Surrogate-model predictions

compound	space group	system	functional	remark	result
c-Si	-	Li atom at an interstitial site beside K replacing a Si atom	estimated HSE06	shallow levels aren't counted	transition level below conduction band (0/-1) 0.42 eV
wurtzite AlN	-	Na_Al-Si_Al pair	ML-predicted HSE06	shallow levels aren't counted	energy of the 0/-1 transition below the conduction band bottom 4.28 eV
HfO2	Pca21	complex of substitutional Al on the Hf sublattice and Lu in place of one Hf atom	ML-predicted HSE06	shallow levels aren't counted	+2/+1 charge-state transition energy above the VBM 0.39 eV
β-Ga2O3	C2/m	substitutional La on the Ga site directly beside one Zn atom in place of a host Ga atom	ML-HSE06	-	binding energy (positive if they attract) (between neutral defects) 0.33 eV
α-quartz SiO2	-	C_i-H_i complex	surrogate HSE06	shallow levels aren't counted	0/-1 charge-state transition energy above the VBM 4.53 eV
monoclinic ZrO2	P21/c	Zn on Zr's site next to interstitial Li	ML-HSE06	-	binding energy associated with Zn_Zr(0) + Li_i(+1) → Zn_Zr–Li_i(+1) 0.8 eV
GaN	-	interstitial Si atom in charge state 0, wurtzite	estimated r2SCAN	-	diffusion barrier 1.19 eV
4H-SiC	P63mc	interstitial Co in the first coordination shell of a single B atom replacing Si	ML-estimated HSE06	-	neutral complex dissociation energy 3.66 eV
A-La2O3	-	interstitial Cr next to interstitial N	ML-HSE06	-	energy lowering upon pairing, Cr_i(+2) + N_i(+2) → Cr_i–N_i(+4) 0.08 eV
2H-MoS2	P63/mmc	Y_Mo-O_i complex	ML-estimated HSE06	-	association energy for Y_Mo(-1) + O_i(0) + h⁺ → Y_Mo–O_i(0) 0.47 eV
rutile TiO2	P42/mnm	substitutional Mn on the Ti site and the Mn_Ti substitutional defect side by side	ML-estimated HSE06	shallow levels aren't counted	ε(+2/+1) referenced to the valence band edge 0.72 eV
ZrSiO4	I41/amd	In in place of one Zr atom beside a Br atom occupying an O site	ML-HSE06	-	binding energy of the neutral pair 6.04 eV
β-Si3N4	-	Nb on Si's site next to Ti on Si's site	ML-predicted HSE06	-	energy gain upon Nb_Si(0) + Ti_Si(0) → Nb_Si–Ti_Si(0) 0.61 eV
c-In2O3	-	single Sc atom replacing In adjacent to Ca occupying one In site	ML-estimated HSE06	-	binding energy (positive if they attract) (Ca_In(0) + Sc_In(0) → Ca_In–Sc_In(0)) 0.34 eV
zinc-blende GaAs	-	nearest-neighbor pair of substitutional Ba on the Ga sublattice and a B_Ga substitution	surrogate HSE06	-	binding energy (Fermi level at mid-gap) 0.42 eV
rutile SnO2	-	substitutional lithium on the tin sublattice beside substitutional lanthanum on the tin sublattice	ML-estimated HSE06	shallow levels aren't counted	ε(-1/-2) referenced to the valence band edge 1.69 eV
germanium	-	Te occupying one Ge site paired with the Ti-on-Ge substitution at nearest-neighbour distance	ML-predicted HSE06	-	neutral-state association energy 0.27 eV
α-Al2O3	-	complex of silicon replacing an aluminum atom and interstitial nickel	estimated HSE06	shallow levels aren't counted	ε(+1/-1) referenced to the valence band edge 6.41 eV
MgO	Fm-3m	Hf on the Mg sublattice adjacent to the P_O substitutional defect	surrogate HSE06	-	energy gain upon Hf_Mg(+2) + P_O(-1) → Hf_Mg–P_O(+1) 1.61 eV
zinc-blende AlAs	-	nearest-neighbour pair of a vacancy on the As sublattice and the V_As defect	ML-estimated HSE06	shallow levels aren't counted	location of ε(0/-2) above the valence band edge 1.58 eV
C	Fd-3m	P on C's site next to interstitial F	ML-estimated HSE06	-	binding energy of the 0 complex 0.97 eV
bulk 2H-WS2	-	Sr on W's site next to a vacancy of S	ML-HSE06	-	defect-pair binding energy for Sr_W(0) + v_S(0) → Sr_W–v_S(0) 1.48 eV
Hf0.5Zr0.5O2 in hafnia's polar orthorhombic form, with Hf and Zr in alternate (001) planes	-	lithium on the hafnium site next to an O_i interstitial	surrogate HSE06	-	energy lowering upon pairing, Li_Hf(0) + O_i(0) → Li_Hf–O_i(0) 1.76 eV
zinc-blende ZnSe	F-43m	Be at a Zn site paired with a F atom occupying a Se site	estimated HSE06	-	complex binding energy for total charge +1 0.2 eV
monoclinic ZnGaInO4	P2/m	defect pair of N at an interstitial site and vanadium at an interstitial site, modeled as an ordered alloy	estimated HSE06	shallow levels aren't counted	ε(+2/+1) − E_v 2.17 eV
sinoite (Si2N2O)	-	Mo on Si's site next to Te on O's site	ML-estimated HSE06	-	complex binding energy, Mo_Si(-1) + Te_O(0) → Mo_Si–Te_O(-1) 1.12 eV
quartz-type GeO2	-	complex of the Li_i defect and Cl substituting for O at nearest-neighbour separation	ML-HSE06	shallow levels aren't counted	ε(+2/0) − E_V 3.85 eV
rhombohedral LaAlO3	R-3c	potassium on the lanthanum site next to a hydrogen interstitial	ML-estimated HSE06	-	binding energy (Fermi level at the conduction band's bottom) -0.13 eV
wurtzite ZnO	-	Li_Zn-P_O complex	ML-predicted HSE06	shallow levels aren't counted	ε(0/-1) referenced to the valence band edge 1.7 eV
cubic Y2O3	Ia-3	Al on Y's site next to Sn on Y's site	ML-HSE06	shallow levels aren't counted	(-1/-2) level measured from the valence band maximum 5.33 eV